Estimated by a model fitted to DFT

When hexagonal Ta$_{3}$AlC$_{2}$(0001) covered by orthorhombic V$_{3}$B$_{4}$(001) is calculated with surrogate r2SCAN+rVV10, the work of separation is 5.13 J m⁻².